Values estimated by a neural network for materials that may not exist

We ran ML-r2SCAN+rVV10 on Li3AsTe3 (P21/c) and found that its conduction-band effective mass is 0.7 m_0.
When an Y3GaO6(110)/Sb2Se3(100) junction is calculated with ML-r2SCAN+rVV10 with HSE06 band edges, the band offset VBM(film) − VBM(substrate) is -1.6 eV.
When a (221)-oriented MgPd4Sb2 surface (P42/mnm) is calculated with ML-DFT-r2SCAN, the surface energy is 0.9 J/m^2.
When a (010)-oriented NdCaAg2Bi2 surface (Pnnm) is calculated with ML-r2SCAN+rVV10, the work function is 3.4 eV.